Estimated by a model fitted to DFT

θ-Al2O3, complex of Fe on the Al site and a vacant O site by surrogate HSE06 → binding energy, neutral complex from neutral partners 1.18 eV
ferroelectric orthorhombic HfO2, single Si atom replacing Hf and substitutional Mo on the Hf site on neighbouring sites by estimated HSE06 → fixed-charge binding energy (q = -1) 0.14 eV